Properties predicted by machine learning for possibly hypothetical materials:

Calculations on the (112) surface of La2K3Bi3 (Pmmm) with ML-r2SCAN yield a r2SCAN-calculated adsorption energy E_ads for NH3 of -0.9 eV.